Surrogate-model predictions

Mg on the Hf sublattice next to one Sc atom in place of a host Si atom in HfSiO4 (I41/amd) was studied in ML-estimated HSE06, where its complex binding energy, Mg_Hf(-1) + Sc_Si(-1) → Mg_Hf–Sc_Si(-2) equals 0.38 eV.
A nearest-neighbor pair of a Ga vacancy and Na at a Ga site in CuAu-I ordered InGaAs2 (P-4m2) (an ordered alloy) was studied in ML-estimated HSE06, where its binding energy (positive if they attract) (Fermi level at mid-gap) equals 0.71 eV.
Within surrogate HSE06, Ga substituting for O next to a Ni atom at an interstitial site in MgO (Fm-3m) is found to have a binding energy in the neutral charge state of 1.85 eV.
Within ML-predicted HSE06, substitutional Ti on the B site as a nearest neighbour of P substituting for B in cubic BAs (F-43m) is found to have an energy gain upon P_B(+1) + Ti_B(0) → P_B–Ti_B(+1) of 0.34 eV.
A Ga atom occupying an O site paired with Hf on the Si site in α-quartz SiO2 was studied in ML-estimated HSE06, where its energy gain upon Ga_O(+3) + Hf_Si(0) + h⁺ → Ga_O–Hf_Si(+4) equals 2.56 eV.
Within ML-estimated HSE06, Nb on the Al site beside Ga substituting for Al in wurtzite AlN is found to have a binding energy (positive if they attract) (between neutral defects) of 0.03 eV.
The Mn_i-Ni_i pair in ferroelectric orthorhombic HfO2 was studied in surrogate HSE06, where its energy released by the reaction Mn_i(-3) + Ni_i(-2) → Mn_i–Ni_i(-5) equals 0 eV.
Interstitial O in the first coordination shell of one Li atom in an interstitial position in 4H-SiC (P63mc) was studied in ML-predicted HSE06, where its binding energy in the neutral charge state equals 1.06 eV.
Within ML-estimated HSE06, the Si_O-Na_i complex in Hf0.5Zr0.5O2 in hafnia's polar orthorhombic form, with Hf and Zr in alternate (001) planes is found to have a binding energy (positive if they attract) (Si_O(-2) + Na_i(+1) → Si_O–Na_i(-1)) of 0.64 eV.
Li on B's site next to Zr on B's site in cubic BN was studied in ML-predicted HSE06, where its binding energy associated with Li_B(-2) + Zr_B(+1) → Li_B–Zr_B(-1) equals 1.8 eV.
Tellurium replacing an oxygen atom paired with zinc in place of one tin atom in rutile SnO2 was studied in estimated HSE06, where its binding energy (positive if they attract) (Te_O(+2) + Zn_Sn(-2) → Te_O–Zn_Sn(0)) equals 2.95 eV.
B on C's site next to interstitial O in C (Fd-3m) was studied in ML-estimated HSE06, where its fixed-charge binding energy for B_C(-1) + O_i(0) + h⁺ → B_C–O_i(0) equals 1.43 eV.
The Sr_Mo substitutional defect immediately neighbouring the As-on-Mo substitution in 2H-MoS2 was studied in ML-estimated HSE06, where its pair binding energy (As_Mo(-1) + Sr_Mo(-1) → As_Mo–Sr_Mo(-2)) equals 0.53 eV.
Within surrogate HSE06, the P_O-V_O pair in cuprite Cu2O is found to have a binding energy when E_F lies at the conduction band's bottom of 0.2 eV.
Within surrogate HSE06, a complex of the Ag_Si substitutional defect and Pd substituting for Si at nearest-neighbour separation in silicon is found to have a binding energy in the neutral charge state of 1.58 eV.
Within ML-HSE06, the F_O-I_O complex in rutile (TiO2) is found to have a charge-conserving binding energy for F_O(+1) + I_O(+3) → F_O–I_O(+4) of 0.06 eV.